Estimated by a model fitted to DFT

Within ML-HSE06, a nearest-neighbor Ta$_{\mathrm{Al}}$–Fe$_{\mathrm{i}}$ pair in theta-Al$_{2}$O$_{3}$ is found to have an association energy for Ta$_{\mathrm{Al}}^{+}$ + Fe$_{\mathrm{i}}^{+}$ → (Ta$_{\mathrm{Al}}$-Fe$_{\mathrm{i}}$)$^{2+}$ (positive means attraction) of 0.14 eV. Within surrogate HSE06, Zn on Ge's site next to Zn on Ge's site in diamond-cubic Ge (Fd-3m) (remark: shallow levels aren't counted) is found to have a transition level ε(3−/4−) measured from the VBM of 0.7 eV. Within ML-estimated HSE06, a nearest-neighbor Be$_{\mathrm{Ga}}$–Sc$_{\mathrm{Ga}}$ pair in β-Ga$_{2}$O$_{3}$ (C2/m) (remark: shallow levels aren't counted) is found to have a transition level ε(+/0) measured from the VBM of 0.61 eV. Within surrogate HSE06, a nearest-neighbor B$_{\mathrm{C}}$–F$_{\mathrm{C}}$ pair in 4H-SiC is found to have an association energy for B$_{\mathrm{C}}^{-}$ + F$_{\mathrm{C}}^{+}$ → (B$_{\mathrm{C}}$-F$_{\mathrm{C}}$)$^{0}$ (positive means attraction) of 1 eV. Within ML-estimated HSE06, a nearest-neighbor Ga$_{\mathrm{N}}$–O$_{\mathrm{i}}$ pair in β-Si$_{3}$N$_{4}$ (P6$_{3}$/m) (remark: shallow levels aren't counted) is found to have a transition level ε(2−/4−) measured from the VBM of 5.46 eV. Within ML-estimated HSE06, a nearest-neighbor N$_{\mathrm{O}}$–Li$_{\mathrm{i}}$ pair in Hf1 O2 (Pca2$_{1}$) is found to have an association energy for N$_{\mathrm{O}}^{-}$ + Li$_{\mathrm{i}}^{+}$ → (N$_{\mathrm{O}}$-Li$_{\mathrm{i}}$)$^{0}$ (positive means attraction) of 0.36 eV. Within ML-HSE06, a nearest-neighbor As$_{\mathrm{N}}$–I$_{\mathrm{N}}$ pair in w-AlN (remark: shallow levels aren't counted) is found to have a transition level ε(4+/3+) measured from the VBM of 0.03 eV. Within estimated HSE06, a nearest-neighbor Cu$_{\mathrm{Ga}}$–Li$_{\mathrm{Ga}}$ pair in α-GaN is found to have an association energy for Cu$_{\mathrm{Ga}}^{0}$ + Li$_{\mathrm{Ga}}^{-}$ → (Cu$_{\mathrm{Ga}}$-Li$_{\mathrm{Ga}}$)$^{-}$ (positive means attraction) of 0.67 eV. Within surrogate HSE06, a nearest-neighbor Si$_{\mathrm{O}}$–v$_{\mathrm{O}}$ pair in bixbyite In$_{2}$O$_{3}$ (remark: shallow levels aren't counted) is found to have a transition level ε(8+/6+) measured from the VBM of 0.78 eV. Within ML-HSE06, a nearest-neighbor Ga$_{\mathrm{Zn}}$–Mg$_{\mathrm{Zn}}$ pair in B4 ZnO is found to have an association energy for Fermi level at the conduction band minimum (positive means attraction) of -0.02 eV. Within estimated HSE06, a nearest-neighbor La$_{\mathrm{Zr}}$–v$_{\mathrm{Zr}}$ pair in baddeleyite (ZrO$_{2}$) (remark: shallow levels aren't counted) is found to have a transition level ε(3−/5−) measured from the VBM of 2.4 eV. Within ML-HSE06, F on As's site next to interstitial Be in zinc-blende GaAs (F-43m) is found to have an association energy for F$_{\mathrm{As}}^{0}$ + Be$_{\mathrm{i}}^{0}$ → (F$_{\mathrm{As}}$-Be$_{\mathrm{i}}$)$^{0}$ (positive means attraction) of 2.14 eV. Within ML-predicted HSE06, a nearest-neighbor F$_{\mathrm{i}}$–Fe$_{\mathrm{i}}$ pair in c-Si is found to have an association energy for Fermi level at the valence band maximum (positive means attraction) of -0.18 eV. A nearest-neighbor Ga$_{\mathrm{N}}$–Si$_{\mathrm{B}}$ pair in h-BN (P6$_{3}$/mmc) was studied in ML-estimated HSE06, where its association energy for Ga$_{\mathrm{N}}^{0}$ + Si$_{\mathrm{B}}^{0}$ → (Ga$_{\mathrm{N}}$-Si$_{\mathrm{B}}$)$^{0}$ (positive means attraction) equals 2.24 eV. Within surrogate HSE06, a nearest-neighbor Be$_{\mathrm{Hf}}$–Ga$_{\mathrm{Hf}}$ pair in Hf1 O4 Zr1 (Pc) (ordered alloy) (remark: shallow levels aren't counted) is found to have a transition level ε(3−/5−) measured from the VBM of 5.44 eV. Within ML-estimated r2SCAN, Mn migration by the interstitial mechanism in Cu2O (Pn-3m) (cuprite, charge +3) is found to have a migration barrier of 0.63 eV.